Estimated by a model fitted to DFT

1. HfO2 [Pca21], Co migration by the interstitial mechanism, polar orthorhombic, charge +2: ML-predicted r2SCAN migration barrier 2.74 eV
2. InP [F-43m], W migration by the vacancy mechanism, zinc-blende, on In's site, paired with a vacancy of In, charge -2: ML-HSE06 migration barrier 2.11 eV
3. carborundum [P63mc], V_C-mediated Au_C diffusion, 4H, q = -1: ML-predicted r2SCAN migration barrier 4.53 eV
4. AlAs [F-43m], vanadium migration by the interstitial mechanism, zinc-blende, charge 0: ML-predicted HSE06 migration barrier 1.51 eV